Crystal	Symmetry	System	Method	Result
spinel HgCr2Se4	-	(1 1 1) surface plane	ML-RPBE	adsorption energy of HCOO by RPBE -1.4 eV
Sr2Y6In3Au24	P4/mmm	(0 0 1) surface plane	ML-RPBE	adsorption energy of CH3 by RPBE 0.9 eV